Estimates for ideal, clean interfaces

SrSn (010) deposited on Co₂B (211) by surrogate r2SCAN+rVV10 -> W_sep 1.84 J/m²
CoAl (111) deposited on MgGeAs₂ (110) by surrogate r2SCAN+rVV10 (remark: this method failed a lab check: work of separation) -> W_sep 2.81 J/m²
AgCoO₂ (0001) deposited on KI (110) by surrogate r2SCAN+rVV10 -> W_sep 0.78 J/m²
Immm Sr2PdO3(001) on P-6m2 InSe(0001) by surrogate r2SCAN+rVV10 -> W_sep 0.43 J/m²